According to ML-r²SCAN+rVV10, C18H14CuCl8O8S2 (P-1) has a me* of 21.5 m_e.
According to ML-DFT-r2SCAN, ScHfIn (Fmmm, #69) (remark: without LO-TO splitting) has a maximum zone-center phonon frequency (no LO-TO splitting) of 215 cm⁻¹.
According to ML-r²SCAN, quasi-harmonic to first order, MgTaN2 (I4_1/amd, #141) has an αV/3 at 300 K (r2SCAN) of 8.2 ppm/K.
At the ML-r²SCAN+rVV10 with HSE06 band edges level, a film of C-type praseodymium(III) oxide (100) on layered lithium niobite (0001) (remark: 4f levels left out) shows a valence band offset Ev(Pr2O3) − Ev(LiNbO2) of -3.09 eV.
According to ML-r²SCAN+D3, a-Ga–Si–As–Te–S (4 at.% Ga, 20 at.% Si, 33 at.% As, 8 at.% Te and 35 at.% S) (remark: a learned potential made the glass) has a form. energy of -0.26 eV/atom.
At the ML-HSE06 + SOC level, the Hg0.625Mg0.375Te–Hg0.125Mg0.875Te heterointerface grown on CdTe(001) (remark: this method failed a lab check) shows a conduction band offset Ec(Hg0.125Mg0.875Te) − Ec(Hg0.625Mg0.375Te) of 1.05 eV.
According to ML-DFT-r2SCAN, Ni–Au–B–P amorphous alloy (36 at.% Ni, 30 at.% Au, 28 at.% B and 6 at.% P) (remark: a learned potential made the glass; the modulus is about 15% above a fully relaxed glass's) has a modulus of elasticity in tension of 92 GPa.
At the ML-DFT-r2SCAN level, a-AlMgTaOx (Al:Mg:Ta = 43:37:20) (remark: a learned potential made the glass) shows a form. energy of -3.01 eV/atom.
According to ML-DFT-r2SCAN, LiIrS4 (P-3m1, #164) has a formation enthalpy of -0.52 eV/atom.
At the ML-HSE06 + SOC level, the In0.5Al0.5As–aluminum arsenide heterointerface grown on InP(001) (remark: this method failed a lab check) shows a conduction band offset Ec(AlAs) − Ec(In0.5Al0.5As) of 0.09 eV.
At the ML-DFT-HSE06 level, BaSnSb2S6 (Pmn2_1, #31) shows a predicted energy band gap of 1.55 eV.
At the ML-r²SCAN+rVV10 level, CsIn5S8 (C2/m) shows a κL (avg., isotopically pure, 300 K, r2SCAN-BTE) of 0.81 W m⁻¹ K⁻¹.